Machine-learning estimates for real and hypothetical materials:

MnFeTeSe (#216)
functional: ML-r2SCAN
largest clamped film e31f: 0.105 C/m²

Ra₃Bi₄O₉ (#146)
functional: ML-r2SCAN
largest clamped film e31f: 1.30 C/m²

Mg₁₂PoTeSe₃S₇ (#1)
functional: ML-r2SCAN
largest clamped film e31f: 0.294 C/m²

KCu₂NbTe₄ (#40)
functional: ML-r²SCAN+rVV10 and r²SCAN
largest clamped film e31f: 0.263 C/m²

Ru₃Sr₃WO₆(PO₄)₂ (#150)
functional: ML-r2SCAN
largest clamped film e31f: 0.61 C/m²

BiCoO₂S (#99)
functional: ML-r2SCAN
largest clamped film e31f: 1.28 C/m²

Ca4Ga6O13 (I-43m)
functional: ML-r2SCAN
largest clamped film e31f: 0.37 C/m²

MgAlTi(PO4)3 (R3c)
functional: ML-r²SCAN+U and HSE06
largest clamped film e31f: 0.120 C/m²

Sr₂CoSi₂O₇ (#113)
functional: ML-r²SCAN+U and HSE06
largest clamped film e31f: 0.106 C/m²

Ag₄HfO₄ (#121)
functional: ML-r²SCAN+rVV10 and r²SCAN
largest clamped film e31f: 0.314 C/m²

ordered In₀.₅Ga₀.₅FeAg₂Se₄ (#1)
functional: ML-r2SCAN
largest clamped film e31f: 0.265 C/m²

SrGaSiH (#156)
functional: ML-r2SCAN
largest clamped film e31f: 0.340 C/m²